compound  symmetry  case  method  remark  result
Cu3In  Fm-3m  (100) surface  an ML model of the study of adsorption in HSE06 (starting from r2SCAN's structures)  -  ΔE_ads(HCOO) at the HSE06 level -1.40 eV
C20H12N2O4Pb  P-1, #2  -  ML-HSE06  -  high-frequency relative permittivity 3.31
Hf2Nb5Fe5BiPd8  P-6m2, #187  -  ML-r2SCAN  -  estimated VBM–CBM gap 0.00 eV
CaAu2CdS4  I222, #23  -  ML-r2SCAN and r2SCAN+rVV10  -  static k value 13.7
Y3Zr2Zn9  R3m  (11-20) surface  ML-r2SCAN  -  work function Φ 3.93 eV
B5H9NS2  P-1, #2  -  ML-r2SCAN+rVV10  -  m_h 5.9 m_0
Ca5Ni2Sb  I4/mcm  -  ML-r2SCAN  -  bulk modulus 37.6 GPa
amorphous Ge oxynitride with 17% N  -  -  an ML model of a learned potential  -  density ρ 3.54 g/cm3
Y4Hg3F18  I-43m, #217  Ga dopant on an Y site  ML-r2SCAN with HSE06 band edges  further charges may be stable  charge-state transition level (0/-1) referenced to the VBM 4.74 eV
Ta3Pt3SnTe6S8(0001) surface  P-3, #147  -  ML-BEEF-vdW, on RPBE's structures  -  adsorption energy ΔE_C calculated with the BEEF-vdW functional 4.33 eV
Ag3As2O7(10-1) surface  P2_1/c, #14  -  ML-r2SCAN  -  work function Φ 6.52 eV
amorphous ZrO2/largely disordered Tc3Pb interface, with 4.5 interfacial O atoms per nm²  -  -  ML-r2SCAN  a learned potential made the glass  unrelaxed work of adhesion 2.29 J/m²